# Neural-network predictions for known or invented materials

Rh$_{3}$PtO$_{7}$ (P-1) / ML-hybrid DFT (HSE06) / predicted bandgap energy: 0.03 eV
La$_{0.46}$Ti$_{0.33}$Al$_{0.21}$O$_{x}$ glass / ML-r²SCAN+rVV10 (remark: a learned potential made the glass) / gravimetric density: 5.05 g/cm³
R-3m BaTiF6(10-10) on C2/c LiTa3O8(010) / ML-r²SCAN+rVV10 with HSE06 band edges / ΔE$_{v}$ (BaTiF$_{6}$ relative to LiTa$_{3}$O$_{8}$): -2.49 eV
Ca3Pd2Au (Cmmm) / ML-DFT (r2SCAN) / elastic shear modulus: 24.1 GPa